Machine-learning estimates, not calculations

MgGeP$_2$(110) [I$\bar{4}$2d] grown on AlP(110) [F$\bar{4}$3m]
functional: ML-estimated r2SCAN+rVV10
ideal work of separation: 2 J m⁻²